Rough figures, taken from calculations and perturbed at random

Substitutional tungsten on the hafnium sublattice next to interstitial hydrogen in monoclinic HfO2 was studied in approximate HSE06, where its complex binding energy for total charge +1 equals 0.01 eV.
P on the C sublattice as a nearest neighbour of Ge occupying one Si site in 4H-SiC was studied in approximate HSE06, where its binding energy (positive if they attract) (between neutral defects) equals 0.35 eV.
Within approximate HSE06, the Sr_Hf-V_O pair in Hf0.5Zr0.5O2 in hafnia's polar orthorhombic form, with Hf and Zr in alternate (001) planes is found to have a -1/-2 thermodynamic level (from VBM) of 4.96 eV.
An empty Se lattice site next to the Se vacancy in zinc-blende ZnSe was studied in approximate HSE06, where its pair binding energy for a Fermi level at the valence band's top equals -1.15 eV.
N at a site normally held by O and Mg substituting for Zn side by side in InGaZnO4 in P2/m (an ordered alloy) was studied in approximate HSE06, where its binding energy of the neutral pair equals 0.23 eV.
Within approximate HSE06, Li on the Ga sublattice paired with Mn at a site normally held by Ga at nearest-neighbour distance in wurtzite GaN is found to have a thermodynamic -2/-3 level above the valence band of 2.38 eV.
Within approximate HSE06, Be replacing a Ga atom paired with Sn replacing an In atom in CuAu-I ordered InGaAs2 in P-4m2 (an ordered alloy) (remark: Be_Ga–Sn_In(0) can rearrange into a lower defect) is found to have an equilibrium binding energy at mid-gap of 0.37 eV.
P in interstitial configuration carrying total charge -1 in Si3N4 in P63/m (β-phase) was studied in approximate r2SCAN, where its migration barrier (along [0 0 1]) equals 0.73 eV.
Fe interstitial in the +3 charge state in Al2O3 in R-3c (corundum, unpaired electrons: 1) was studied in approximate HSE06 (remark: 1 of the search's elastic bands or relaxations gave no result, which could hide a lower path; If the spin changes on the way, to 3 unpaired electrons, the barrier in r2SCAN in the smaller cell could be as low as 3.35 eV; If the spin changes on the way, to 5 unpaired electrons, the barrier in r2SCAN could be as low as 2.87 eV; In HSE06 the form with 5 unpaired electrons is 0.38 eV lower, and its own barrier is 2.80 eV), where its migration enthalpy (along [0 0 1]) equals 3.25 eV.
The first-neighbour pair formed by a vacancy on the O sublattice and substitutional As on the Si site in low quartz (SiO2) was studied in approximate HSE06 (remark: the host may rearrange around As_Si–v_O(+1)), where its association energy for As_Si(+1) + v_O(0) → As_Si–v_O(+1) equals 2.86 eV.
The +4 state of Hf on interstitial sites in CaF2 (fluorite-type) was studied in approximate r2SCAN (remark: 3 of the search's elastic bands or relaxations gave no result, which could hide a lower path; In r2SCAN a form with the displaced host atom further from the guest, or the host further rearranged, lies up to 0.7 eV below the lowest compact form; The r2SCAN search in 324 sites also met a path whose top is at only about 2.3 eV), where its migration barrier (in all three dimensions) equals 3.12 eV.
Within approximate HSE06, a nearest-neighbor pair of S at a N site and Hf replacing an Al atom in w-AlN is found to have a fixed-charge binding energy (q = +1) of 0.24 eV.